Estimated by a model fitted to DFT

{"compound": "BaAg5(10-10) deposited on Mo2B(101)", "method": "ML-r2SCAN+rVV10", "work of separation [J/m²]": 2.57}
{"compound": "HfTe5(021) deposited on Ta3N5(001)", "method": "ML-r2SCAN+rVV10", "remark": "this method failed a lab check: work of separation", "work of separation [J/m²]": 0.56}
{"compound": "PtSb(10-11) deposited on PdTe(10-11)", "method": "ML-r2SCAN+rVV10", "work of separation [J/m²]": 1.78}
{"compound": "Pm-3m AuZn(110) on P4/mbm Nb3Si2(100)", "method": "ML-r2SCAN+rVV10", "work of separation [J/m²]": 3.02}
{"compound": "Pd(001) bonded to rhombohedral MoB2-type MoB2(10−14)", "method": "ML-r2SCAN+rVV10", "remark": "this method has passed no lab check, and failed one on pairs that react", "work of separation [J/m²]": 3.97}
{"compound": "Sn(100) deposited on CdGeAs2(110)", "method": "ML-r2SCAN+rVV10", "remark": "this method failed a lab check: work of separation", "work of separation [J/m²]": 0.79}
{"compound": "MoP(10-10) deposited on YScO3(001)", "method": "ML-r2SCAN+rVV10", "remark": "this method failed a lab check: work of separation", "work of separation [J/m²]": 1.25}
{"compound": "ScB2(11-20) deposited on Tb(10-11)", "method": "ML-r2SCAN+rVV10", "work of separation [J/m²]": 3.09}